Surrogate-model predictions

With ML-r²SCAN with HSE06 band edges, we obtain for the Bi(Ge) defect in Ca2Ge (calcium germanide) (P4/mnc, tetragonal) (remark: further charges may be stable) a donor level (+/0) above Ev of 0.6 eV.
Calculations on a (100)-oriented surface of In2W2O5 (indium tungsten oxide) (Pbca, orthorhombic) with ML-r²SCAN yield an electron work function of 4.1 eV.